Calculated results with some random noise added

approximate HSE06 predicts that the N_O-Va_O complex in alpha-quartz SiO₂ (remark: N_O–v_O(+1) has rearranged away from the named sites; N_O–v_O(0) has rearranged away from the named sites) has a (0/1+) level relative to the valence band maximum of 4.21 eV.
approximate HSE06 gives the Sn_Hf-Oᵢ complex in monoclinic HfO₂ in #14 a (2-/0) level relative to the valence band maximum of 3.14 eV.